Machine-learning estimates, not calculations

* α-Al2O3 in R-3c, Cu on Al's site next to Sr on Al's site: estimated HSE06 stabilization energy of the pair in Cu_Al(0) + Sr_Al(+1) → Cu_Al–Sr_Al(+1) 1.2 eV
* 3C-SiC, Nb atom occupying a C site beside Al on the Si site: estimated HSE06 (remark: shallow levels aren't counted) ε(+1/0) above the valence band maximum 1.01 eV